A fitted model's guesses for real and hypothetical materials:

Task: estimate the ML-r2SCAN meta-GGA result for BaGa₂AlGe (space group Imm2, No. 44).
Answer: shear modulus of elasticity 31.4 GPa

Task: estimate the ML-r2SCAN meta-GGA result for ZnSCl₂ (space group P1, No. 1).
Answer: shear modulus of elasticity 5.2 GPa

Task: estimate the ML-r2SCAN meta-GGA result for NbFe₂Pd₉ (space group P4/mmm, No. 123).
Answer: shear modulus of elasticity 80 GPa

Q: What does ML-r2SCAN meta-GGA give for Pr3Ba4 (space group R-3)?
A: The shear modulus of elasticity is 7.3 GPa.

Q: What does ML-r2SCAN+U give for La₂Cu₂MgO₆ (space group R3, No. 146)?
A: The shear modulus of elasticity is 58 GPa.

Task: estimate the ML-r2SCAN meta-GGA result for V₄CrRu₅ (space group P4/mmm, No. 123).
Answer: shear modulus of elasticity 104 GPa

Task: estimate the ML-r2SCAN meta-GGA result for Sr₂ZrGa₂SO₆ (space group P1̄, No. 2).
Answer: shear modulus of elasticity 43.9 GPa

Q: What does ML-r2SCAN meta-GGA give for ZrCuSi₂ (space group Cmcm, No. 63)?
A: The shear modulus of elasticity is 86 GPa.